Estimates from a network trained on simulations for known or invented materials (not calculations).

Mg3In5 (No. 63) | ML-r2SCAN | shear modulus G: 12 GPa